Q: What does ML-DFT-HSE06 give for TlKCs₂F₆ (space group Fm-3m)?
A: The electronic permittivity is 2.18.

Q: What does ML-r2SCAN+rVV10 give for P63mc BeO(10-10) on R-3c Fe2O3(10-11) (remark: this method failed a lab check)?
A: The work of separation is 1.47 J/m².